{"compound": "Ge3Mo2O12", "space_group": "C2/c", "method": "ML-DFT (r2SCAN)", "vibrational free energy (298 K) [meV/atom]": 56}
{"compound": "Ag2CeSn", "space_group": "Cmcm", "method": "ML-DFT (r2SCAN)", "bulk over shear modulus": 2.57}
{"compound": "Au2NiSc2", "space_group": "Cm", "method": "ML-DFT (r2SCAN)", "lowest plasma frequency [eV]": 2.89}
{"compound": "AuLi2Pd3Sn7Te4", "space_group": "I4/mmm", "method": "ML-DFT (r2SCAN)", "width of hyperbolic range [eV]": 0.000}
{"compound": "amorphous K–Ga–Zn–Lu–O (22.2 at.% K, 14.1 at.% Ga, 7.6 at.% Zn, 6.5 at.% Lu and 49.6 at.% O)", "method": "ML-r²SCAN+rVV10", "remark": "a learned potential made the glass", "mean coordination of the cations": 5.06}
{"compound": "Tm (0001) [P63/mmc] covered by BaSb2O6 (11-20) [P-31m]", "method": "ML-r²SCAN+rVV10", "shortest distance across [Å]": 2.08}
{"compound": "Ga2Si4SrY2", "space_group": "P4/nmm", "method": "ML-DFT (r2SCAN)", "colour CIELAB (L*)": 77.4}
{"compound": "Ge5H13ClN2O2S", "space_group": "P21/m", "method": "ML-r²SCAN+rVV10 shifted to the HSE06 gap", "onset of direct absorption at 1 per μm [eV]": 4.54}